Neural-network predictions for materials that may not exist (not calculations).

| Formula | Symmetry | Theory | Absorption coefficient at 589 nm from direct transitions [per μm] |
|---|---|---|---|
| Sr5Ga6Ru2O19 | Ama2 | ML-r2SCAN shifted to the HSE06 gap | 0 |
| LiSr3SbO6 | R-3c | ML-r2SCAN shifted to the HSE06 gap | 0 |
| Na4YNb3O13 | C2/m | ML-r2SCAN shifted to the HSE06 gap | 0 |
| Y2FeCrS6 | P21/c | ML-r2SCAN+U shifted to the HSE06 gap | 18 |
| Na2SrZnSb2 | Pmc21 | ML-r2SCAN+rVV10 shifted to the HSE06 gap | 11 |
| Mg2Al5InTe13 | Cmc21 | ML-r2SCAN shifted to the HSE06 gap + spin-orbit coupling | 8 |
| La6CaSn2Se14 | P1 | ML-r2SCAN shifted to the HSE06 gap | 0 |
| Sr4CdIn2FeO10 | Cmmm | ML-r2SCAN shifted to the HSE06 gap | 0 |
| paradamite (Zn2(AsO4)(OH)) | - | ML-r2SCAN shifted to the HSE06 gap | 0 |
| K5La4Si4O16F | I-4 | ML-r2SCAN shifted to the HSE06 gap | 0 |
| Ba6P2AsN | P21/c | ML-r2SCAN+rVV10 shifted to the HSE06 gap | 7 |
| C7H8O2Te2 | P21/c | ML-r2SCAN+rVV10 shifted to the HSE06 gap | 0 |